Surrogate-model predictions

estimated r2SCAN+rVV10 run on C (110) [Fd-3m] covered by Mo3Si (110) [Pm-3n] (remark: this method failed a lab check: work of separation) finished: work of separation = 4.96 J m⁻²
estimated r2SCAN+rVV10 run on CdS (100) [F-43m] covered by Ni3P (110) [I-4] (remark: this method failed a lab check: work of separation) finished: work of separation = 1.13 J m⁻²
estimated r2SCAN+rVV10 run on P-3m1 TiTe2(0001) on P63/mmc Er(0001) finished: work of separation = 2.05 J m⁻²
estimated r2SCAN+rVV10 run on RbNdO2 (10-14) [R-3m] covered by Nb3Sn (110) [Pm-3n] (remark: this method failed a lab check: work of separation) finished: work of separation = 1.36 J m⁻²
estimated r2SCAN+rVV10 run on NbN (10-10) [P-6m2] covered by Ti (10-10) [P6_3/mmc] finished: work of separation = 4.63 J m⁻²
estimated r2SCAN+rVV10 run on Pm-3m NbRh3(100) on I41/amd YSi2(103) finished: work of separation = 4.97 J m⁻²
estimated r2SCAN+rVV10 run on NiSb2 (010) [Pnnm] covered by TaSi2 (10-10) [P6_422] finished: work of separation = 1.97 J m⁻²
estimated r2SCAN+rVV10 run on F-43m AlP(110) on R-3m NaHoS2(10-14) finished: work of separation = 0.84 J m⁻²
estimated r2SCAN+rVV10 run on PtSe2 (0001) [P-3m1] covered by LaCu2 (0001) [P6/mmm] finished: work of separation = 1.63 J m⁻²
estimated r2SCAN+rVV10 run on YMg (110) [Pm-3m] covered by Cu (100) [Fm-3m] finished: work of separation = 2.71 J m⁻²
estimated r2SCAN+rVV10 run on P213 PtAl(100) on R-3c AlF3(01-12) (remark: this method failed a lab check: work of separation) finished: work of separation = 0.91 J m⁻²
estimated r2SCAN+rVV10 run on Co2Si (001) [Pnma] covered by TiN (100) [Fm-3m] finished: work of separation = 2.4 J m⁻²
estimated r2SCAN+rVV10 run on AgCuS (110) [Cmcm] covered by ScGe2 (021) [Cmcm] (remark: this method failed a lab check: work of separation) finished: work of separation = 1.42 J m⁻²
estimated r2SCAN+rVV10 run on MgPd (100) [Pm-3m] covered by MnPd (001) [P4/mmm] finished: work of separation = 3.21 J m⁻²
estimated r2SCAN+rVV10 run on HgPo (110) [Fm-3m] covered by Hf5Si3 (10-10) [P6_3/mcm] finished: work of separation = 2.77 J m⁻²
estimated r2SCAN+rVV10 run on P63/mmc Mo2GaC(0001) on Im-3m Nb(110) finished: work of separation = 5.52 J m⁻²
estimated r2SCAN+rVV10 run on P4132 Mo3Al2C(110) on R-3m Pt2Te3(0001) finished: work of separation = 1.5 J m⁻²
estimated r2SCAN+rVV10 run on Zr (0001)/KCl (001) (rock salt type) interface (remark: this method failed a lab check: a work of adhesion's change between two substrates) finished: work of separation = 0.6 J m⁻²
estimated r2SCAN+rVV10 run on TlBr (110) [Pm-3m] covered by Ga2O3 (100) [C2/m] finished: work of separation = 0.56 J m⁻²
estimated r2SCAN+rVV10 run on I41/amd BaCu2O2(001) on Pm-3m Mg3NF3(100) finished: work of separation = 1.64 J m⁻²
estimated r2SCAN+rVV10 run on CaSnF6 (11-20) [R-3] covered by TaMoN (001) [P4/nmm] (remark: this method failed a lab check: work of separation) finished: work of separation = 1.24 J m⁻²
estimated r2SCAN+rVV10 run on LaP (100) [Fm-3m] covered by Cr3C2 (101) [Pnma] (remark: this method failed a lab check: work of separation) finished: work of separation = 2.6 J m⁻²
estimated r2SCAN+rVV10 run on MgAl2C2 (10-11) [P-3m1] covered by TiSi2 (001) [Cmcm] (remark: this method failed a lab check: work of separation) finished: work of separation = 1.81 J m⁻²
estimated r2SCAN+rVV10 run on Al (001)/Si3N4 (0001) (α-silicon nitride structure) interface (remark: this method failed its lab check) finished: work of separation = 2.03 J m⁻²